| formula | symmetry | functional | result |
|---|---|---|---|
| Cu4Ge4As8PRh3 | R-3m, rhombohedral | ML-r2SCAN meta-GGA | Young's modulus 125 GPa |
| AlWZr2 | P4/mmm, tetragonal | ML-r2SCAN meta-GGA | density 8.57 g/cm³ |
| MgSrPI | R3m, rhombohedral | ML-r2SCAN+rVV10 | hole mass (along c) 4.2 m_e |
| NbLaNa2Sb2S2 | P-1, triclinic | ML-r2SCAN+rVV10 shifted to the HSE06 gap | efficiency of an ideal solar cell 0.5 μm thick by direct absorption 18.0 % |